Estimates, from a fitted model

# ML-estimated band gap [eV]; ML-estimated volume per atom [Å³]; ML-estimated enthalpy of formation [eV/atom]; ML-estimated Debye temperature Θ_D [K]
K3Zr2I9 = 1.24 40.3 -1.39 120
VTe2BiO8 = 2.40 14.10 -1.52 290
Mg5B3O9Cl = 6.28 10.73 -2.92 650
InCl0.4Br2.6 = 3.80 30.4 -1.13 140
orthorhombic AsOCl (space group Pmmn) = 4.24 21.5 -1.09 200
Ca4SnF12 = 8.27 13.08 -3.79 410
Fe11Si19 = 0.68 12.31 -0.34 730
MnH8Hg4Cl2 = 2.90 15.88 -0.16 150
SrGa2S4 = 3.98 23.6 -1.39 290
Zn3W2O9 = 3.80 13.04 -2.03 330
Y3Se2NO11 = 4.19 13.55 -2.29 380
Ca2Sb2Te3O2 = 0.99 25.2 -1.45 200
K2.3Na0.7Ga3Ge7Se20 = 2.34 27.1 -0.64 190
Ba3Bi2WO9 = 2.64 16.17 -2.38 270
NaFe0.37Ti1.63O4 = 1.75 11.59 -2.87 540
Ca0.03Be0.97O = 9.21 7.71 -3.11 1100
Fe0.57Mg1.43VO4 = 1.72 11.39 -2.62 520
CuAl0.5Ga0.5S2 = 2.90 18.61 -0.88 360
SrSiAs2O8 = 5.32 12.58 -2.28 460
Al0.3Fe0.7BiSe3O9 = 2.61 14.54 -1.22 280
NiH8O4F2 = 5.22 7.93 -1.30 470
Ga1.92Fe0.08O3 = 4.28 10.55 -2.22 560
orthorhombic BaTe3Ni2 (space group Cmcm) = 0.20 25.8 -0.75 190
Zn0.1Cd0.9In2S4 = 2.37 22.5 -0.79 250